Formula; Symmetry; Case; Functional; Remark; Result
C12H9BrN2O; P-1; -; ML-r²SCAN+rVV10; -; predicted electronic band gap 2.70 eV
NbZr31C16; I-43m; -; ML-hybrid DFT (HSE06); -; predicted electronic band gap 0.00 eV
H11Sn6Y; I41/a; -; ML-DFT (r2SCAN); -; enthalpy of formation 0.02 eV/atom
monolayer PtTe2 on CuZn(110); -; -; ML-r²SCAN+rVV10 with HSE06 band edges; this method failed a lab check; n-type barrier height 0.75 eV
InxAl1−xAs (x = 0.8125)/InxAl1−xAs (x = 0.625) heterojunction, (001) orientation, at the in-plane lattice constant of In0.125Al0.875Sb; -; -; ML-HSE06+SOC; this method failed a lab check; conduction band lineup (In0.625Al0.375As measured from In0.8125Al0.1875As) 0.23 eV
barium orthothiophosphate; R-3m; -; ML-r²SCAN+rVV10; -; mh 0.92 m_e
AsCa2MoO12PTh; I41md; (100) facet; ML-DFT (r2SCAN); -; specific surface energy 0.57 J/m²
Co4Zr3S4; P-3m1; (0001) surface; ML-DFT (r2SCAN); -; DFT-r2SCAN NH3 adsorption energy -0.99 eV
a-Ge40Te41Se19; -; -; ML-r²SCAN+rVV10; a learned potential made the glass; mass per unit volume 5.13 g/cc
K3Sc(OH)6; R-3c; -; ML-r²SCAN+U; -; predicted electronic band gap 4.68 eV
Pt3Sn (111) on SrMoO3 (110); -; -; ML-r²SCAN+rVV10; this method failed a lab check; interfacial cleavage energy 1.68 J/m²
FeB-type zirconium monogermanide; -; (001) facet; ML-DFT (r2SCAN); -; specific surface energy 1.46 J/m²